Values estimated by a neural network

At the ML-r²SCAN level, amorphous Al50Sb44Mg6 oxynitride with 30% N (remark: a learned potential made the glass) shows a formation energy per atom (ΔE_f) of -1.9 eV/atom.
According to ML-r²SCAN, a-Si₃₂.₄Sr₃.₆O₅₅N₉ (remark: a learned potential made the glass) has a formation energy per atom (ΔE_f) of -2.6 eV/atom.
According to ML-r2SCAN+D3, a-Se-Si-As-S (35 at.% Si, 14 at.% As and 9 at.% S, balance Se) (remark: a learned potential made the glass) has a formation energy per atom (ΔE_f) of -0.3 eV/atom.
At the ML-r²SCAN level, a-Si-Ta-Ti-O (cation ratio Si:Ta:Ti = 84:10:6) (remark: a learned potential made the glass) shows a formation energy per atom (ΔE_f) of -2.9 eV/atom.
According to ML-r2SCAN+D3, a-Te-Al-Ge-Sb-Se (21 at.% Al, 14 at.% Ge, 11 at.% Sb and 11 at.% Se, balance Te) (remark: a learned potential made the glass) has a formation energy per atom (ΔE_f) of -0.3 eV/atom.
At the ML-r²SCAN level, amorphous Ga56Sr27Ta17 oxynitride with 37% N (remark: a learned potential made the glass) shows a formation energy per atom (ΔE_f) of -2.0 eV/atom.
At the ML-r²SCAN level, amorphous La49Sb40Y11 oxynitride with 20% N (remark: a learned potential made the glass) shows a formation energy per atom (ΔE_f) of -2.4 eV/atom.
At the ML-r²SCAN level, a-Si₂₀Al₁₈.₅O₄₉.₂N₁₂.₃ (remark: a learned potential made the glass) shows a formation energy per atom (ΔE_f) of -2.6 eV/atom.
According to ML-r²SCAN, amorphous Al48Y37Sb15 oxide (remark: a learned potential made the glass) has a formation energy per atom (ΔE_f) of -3.1 eV/atom.
According to ML-r2SCAN+D3, a-As-S-Ge-Si-Se (30 at.% S, 14 at.% Ge, 7 at.% Si and 3 at.% Se, balance As) (remark: a learned potential made the glass) has a formation energy per atom (ΔE_f) of -0.1 eV/atom.
According to ML-r²SCAN, amorphous silicon strontium lanthanum oxide (Si₀.₆₉Sr₀.₂₈La₀.₀₃O₁.₇₀₅) (remark: a learned potential made the glass) has a formation energy per atom (ΔE_f) of -3.1 eV/atom.
At the ML-r²SCAN level, amorphous Si52Al48 oxynitride with 39% N (remark: a learned potential made the glass) shows a formation energy per atom (ΔE_f) of -2.2 eV/atom.
According to ML-r2SCAN+D3, a-Te-Si-Se (47 at.% Si and 4 at.% Se, balance Te) (remark: a learned potential made the glass) has a formation energy per atom (ΔE_f) of 0.0 eV/atom.
At the ML-r²SCAN level, amorphous Si86Ti14 oxide (remark: a learned potential made the glass) shows a formation energy per atom (ΔE_f) of -2.9 eV/atom.
At the ML-r²SCAN level, amorphous silicon lanthanum aluminum oxide (Si₀.₄₄La₀.₃₁Al₀.₂₅O₁.₇₂) (remark: a learned potential made the glass) shows a formation energy per atom (ΔE_f) of -3.3 eV/atom.
At the ML-r²SCAN level, a-Si₂₃Ti₁₀.₄Al₃.₇O₄₄N₁₈.₉ (remark: a learned potential made the glass) shows a formation energy per atom (ΔE_f) of -2.3 eV/atom.
According to ML-r²SCAN, amorphous Si37Sr30Sc29Ti4 oxynitride with 14% N (remark: a learned potential made the glass) has a formation energy per atom (ΔE_f) of -3.0 eV/atom.
At the ML-r²SCAN level, a-Al₂₅.₉Si₈.₉La₇.₆O₃₆.₂N₂₁.₃ (remark: a learned potential made the glass) shows a formation energy per atom (ΔE_f) of -2.5 eV/atom.
At the ML-r²SCAN level, a-Si₂₂.₅Al₇.₉Y₆.₇La₂.₄O₄₀.₅N₂₀ (remark: a learned potential made the glass) shows a formation energy per atom (ΔE_f) of -2.5 eV/atom.
According to ML-r²SCAN, amorphous Si79Ta21 oxide (remark: a learned potential made the glass) has a formation energy per atom (ΔE_f) of -2.9 eV/atom.
According to ML-r2SCAN+D3, a-As-Se-Te-Si (29 at.% Se, 24 at.% Te and 9 at.% Si, balance As) (remark: a learned potential made the glass) has a formation energy per atom (ΔE_f) of 0.0 eV/atom.
At the ML-r²SCAN level, amorphous calcium gallium titanium oxide (Ca₀.₄₄Ga₀.₄₂Ti₀.₁₄O₁.₃₅) (remark: a learned potential made the glass) shows a formation energy per atom (ΔE_f) of -2.8 eV/atom.
According to ML-r²SCAN, a-Si₂₇.₂La₁₀Mg₂.₈O₃₆N₂₄ (remark: a learned potential made the glass) has a formation energy per atom (ΔE_f) of -2.3 eV/atom.
At the ML-r²SCAN level, amorphous Ti61Si35Ta4 oxynitride with 34% N (remark: a learned potential made the glass) shows a formation energy per atom (ΔE_f) of -2.2 eV/atom.